Rough figures, taken from calculations and perturbed at random.

Note on diffusion of Ti-site Nb via Ti vacancies in titanium silicide (TiSi2) (#70, C54): highest TS energy among impurity hops with approximate r²SCAN is 4.3 eV.
Property: highest TS energy among impurity hops; system: diffusion of Co-site Zn via Co vacancies in cobalt silicide (CoSi2) (#225, fluorite-type); approximate r²SCAN value: about 2.2 eV.
Modelling Mg migration by the vacancy mechanism in Rh (Fm-3m, fcc, on Rh's site, paired with a vacancy of Rh) with approximate r²SCAN, one finds that the highest TS energy among impurity hops is 0.7 eV.
Note on diffusion of Zn-site Si via Zn vacancies in zinc selenide (ZnSe) (q=0): highest TS energy among impurity hops with approximate r²SCAN is about 2.0 eV.
Approximate HSE puts the highest TS energy among impurity hops for diffusion of O-site N via O vacancies in titanium oxide (TiO2) (#141, anatase, q=+1) (remark: The lowest form's or the saddle's largest moves, in the smaller cell and then in HSE06, add up to over 0.8 Å, so HSE06's value is less sure) at about 0.85 eV.
The highest TS energy among impurity hops obtained with approximate r²SCAN for diffusion of Zr-site Re via Zr vacancies in zirconium nitride (ZrN) (#225, rock-salt) (remark: The lowest form has the vacancy as far from the guest as the definition allows, so they may repel, and be kept together only by the definition) is about 3.28 eV.
If approximate HSE is used for diffusion of Zn-site Si via Zn vacancies in zinc telluride (ZnTe) (q=0), the resulting highest TS energy among impurity hops is about 2.4 eV.
Evaluating the highest TS energy among impurity hops for diffusion of Y-site Sn via Y vacancies in YOF (#166, rhombohedral, q=-2) with approximate HSE gives about 1.90 eV.
The value we adopt for the approximate r²SCAN highest TS energy among impurity hops of diffusion of Al-site Zn via Al vacancies in aluminum oxide (Al2O3) (#12, θ-phase, q=-4) (remark: The guest and the vacancy have formal charges of one sign, so they may repel, and be kept together only by the definition) is about 1.6 eV.
Based on approximate HSE, the highest TS energy among impurity hops for diffusion of Mg-site Na via Mg vacancies in magnesium oxide (MgO) (q=-3) (remark: The guest and the vacancy have formal charges of one sign, so they may repel, and be kept together only by the definition) is estimated at about 2.10 eV.
Property: highest TS energy among impurity hops; system: diffusion of Ta-site W via Ta vacancies in tantalum nitride (TaN) (#187, WC-type); approximate r²SCAN value: 2.46 eV.
Based on approximate r²SCAN, the highest TS energy among impurity hops for As migration by the vacancy mechanism in AlN (P63mc, wurtzite, on N's site, paired with a vacancy of N, charge +1) is estimated at about 3.6 eV.
Going by approximate r²SCAN, the highest TS energy among impurity hops for diffusion of Co-site Ge via Co vacancies in Co (#194, hcp) should be 0.64 eV.
The approximate HSE data give the highest TS energy among impurity hops for diffusion of Ga-site Ca via Ga vacancies in gallium oxide (Ga2O3) (#12, β-phase, q=-4) (remark: The guest and the vacancy have formal charges of one sign, so they may repel, and be kept together only by the definition; In r2SCAN a form with the empty site further from the guest, or the host further rearranged, lies up to 0.5 eV below the lowest compact form; The r2SCAN search in 90 sites also met a path whose top is at only about 1.8 eV) as about 1.9 eV.
Note that the approximate HSE highest TS energy among impurity hops for Cl migration by the vacancy mechanism in Sc2O3 (Ia-3, bixbyite, on O's site, paired with a vacancy of O, charge +1) (remark: At the lowest form or the saddle a carrier is only weakly bound, and spreads over much of the supercell) is 2.23 eV.
